formula, symmetry, method, shear modulus [GPa]
Zr4NbN5, I4/m, ML-DFT (PBEsol), 158
NbBe2C2, P6_3/mmc, ML-r2SCAN meta-GGA, 209
RbMo2Br7, I4_1/amd, ML-r²SCAN+U+rVV10, 9.2
MgY3, P4/mmm, ML-r2SCAN meta-GGA, 25.0
perfluoroammonium tetrafluoroborate, Pbcm, ML-r²SCAN+rVV10, 5.1
TlAsO3, Pmm2, ML-r²SCAN+U+rVV10, 12.0
Ga3Re2O9, P-1, ML-r2SCAN meta-GGA, 106
Sr2Cr3CuSi2S8, P-1, ML-r2SCAN meta-GGA, 27.6
Cu3VO5, P2_1/m, ML-r²SCAN+U, 32.6
Rb2Pt2Ge, R-3m, ML-r2SCAN meta-GGA, 7.7
NbNOF6, P-1, ML-r²SCAN+rVV10, 11.2
Ca6Hf2N7, Fm-3m, ML-r2SCAN meta-GGA, 61
C7H4ONBr, P2_1, ML-r²SCAN+rVV10, 5.6
Y4CdIn3, P4/mmm, ML-r2SCAN meta-GGA, 29.1
Li7Sr8Mg3In8Al14N31, P1, ML-r2SCAN meta-GGA, 77
Sc2AuGa3, Pmm2, ML-r2SCAN meta-GGA, 58